Estimates for ideal, clean interfaces

## Ir(110)/V2AlC(0001) interface
ML-estimated r2SCAN+rVV10 results
work of separation (WoS): 6.2 J m-2

## PdS(110)/Cu3VS4(110) interface
ML-estimated r2SCAN+rVV10 results
work of separation (WoS): 0.7 J m-2

## TiC(100)/LaMg2(100) interface
ML-estimated r2SCAN+rVV10 results
work of separation (WoS): 2.2 J m-2

## Pm-3m Cu3Au(110) on P63/mmc Cr2AlC(0001)
ML-estimated r2SCAN+rVV10 results
work of separation (WoS): 3.7 J m-2

## MgTe2O5(010)/CaTiSiO5(100) interface
ML-estimated r2SCAN+rVV10 results
work of separation (WoS): 0.9 J m-2

## PdTe2(0001)/Mo2C(010) interface
ML-estimated r2SCAN+rVV10 results
work of separation (WoS): 2.4 J m-2

## Ba(110) in contact with MgO(110)
ML-estimated r2SCAN+rVV10 results
remark: this method failed a lab check: a work of adhesion's change between two substrates
interfacial cleavage energy: 1.4 J m-2

## bcc W(100)/Ti8C5(0001) interface
ML-estimated r2SCAN+rVV10 results
work of separation (WoS): 5.5 J m-2

## Fm-3m Na2O(110) on F-43m GaP(110)
ML-estimated r2SCAN+rVV10 results
work of separation (WoS): 1.6 J m-2

## In4Sn3O12(01-1)/ZrS2(0001) interface
ML-estimated r2SCAN+rVV10 results
work of separation (WoS): 0.6 J m-2

## hexagonal CdS(10-10)/CrI3(0001) interface
ML-estimated r2SCAN+rVV10 results
work of separation (WoS): 0.3 J m-2

## ZrSiS(001)/Ba2NF(10-14) interface
ML-estimated r2SCAN+rVV10 results
remark: this method failed a lab check: work of separation
work of separation (WoS): 0.8 J m-2

## ZrSi(010)/Ga2AsP(100) [zincblende (110)] interface
ML-estimated r2SCAN+rVV10 results
remark: this method failed a lab check: work of separation
work of separation (WoS): 1.3 J m-2

## P63/mcm Zr5Si3(10-11) on Im-3m Ta(110)
ML-estimated r2SCAN+rVV10 results
work of separation (WoS): 3.8 J m-2

## F-43m AlSb(110) on Fm-3m SrS(100)
ML-estimated r2SCAN+rVV10 results
work of separation (WoS): 0.5 J m-2

## Cu(001) in contact with SrSnO3(001)
ML-estimated r2SCAN+rVV10 results
remark: this method failed a lab check: a work of adhesion's change between two substrates
interfacial cleavage energy: 1.6 J m-2

## ZrOS(110)/SrTiO3(110) interface
ML-estimated r2SCAN+rVV10 results
work of separation (WoS): 1.5 J m-2

## HfN(100)/Ca3BiN(110) interface
ML-estimated r2SCAN+rVV10 results
remark: this method failed a lab check: work of separation
work of separation (WoS): 0.6 J m-2

## Pt3Sn(111) in contact with MgWO4(010)
ML-estimated r2SCAN+rVV10 results
remark: this method failed a lab check: a work of adhesion's change between two substrates
interfacial cleavage energy: 0.7 J m-2

## BaMoO3(100)/Fe3Si(100) interface
ML-estimated r2SCAN+rVV10 results
work of separation (WoS): 4.6 J m-2

## Pm-3m VRh3(100) on I-42m Cu2ZnGeSe4(001)
ML-estimated r2SCAN+rVV10 results
remark: this method failed a lab check: work of separation
work of separation (WoS): 2.5 J m-2

## Pm-3m YPt3(111) on P4/nmm PrOBr(001)
ML-estimated r2SCAN+rVV10 results
remark: this method failed a lab check: work of separation
work of separation (WoS): 0.6 J m-2

## ZrNi3(10-10)/SrAgP(0001) interface
ML-estimated r2SCAN+rVV10 results
remark: this method failed a lab check: work of separation
work of separation (WoS): 2.4 J m-2

## TmMg(100)/Cu15Si4(110) interface
ML-estimated r2SCAN+rVV10 results
work of separation (WoS): 3.2 J m-2

## TaNi3(010)/Al2Ge2O7(100) interface
ML-estimated r2SCAN+rVV10 results
remark: this method failed a lab check: work of separation
work of separation (WoS): 2.3 J m-2

## P63/mmc V2AlC(0001) on Pnma Mg2SiO4(100)
ML-estimated r2SCAN+rVV10 results
remark: this method failed a lab check: work of separation
work of separation (WoS): 1.6 J m-2

## Fm-3m LuS(100) on Fm-3m SrS(100)
ML-estimated r2SCAN+rVV10 results
remark: this method failed a lab check: work of separation
work of separation (WoS): 0.5 J m-2

## Mg3Nb6O11(01-12)/PbF2(110) interface
ML-estimated r2SCAN+rVV10 results
work of separation (WoS): 1.8 J m-2

## Li(110) on Al-ended LiAlO2(101) (γ-LiAlO2 structure)
ML-estimated r2SCAN+rVV10 results
remark: this method failed a lab check: a work of adhesion's change between two substrates
interfacial cleavage energy: 2 J m-2

## WSe2(0001)/hexagonal CdSe(0001)B interface
ML-estimated r2SCAN+rVV10 results
work of separation (WoS): 0.3 J m-2

## PtSe2(0001)/K(111) interface
ML-estimated r2SCAN+rVV10 results
work of separation (WoS): 0.9 J m-2

## Fm-3m LaTe(100) on Pnma Mg2SiO4(100)
ML-estimated r2SCAN+rVV10 results
remark: this method failed a lab check: work of separation
work of separation (WoS): 0.9 J m-2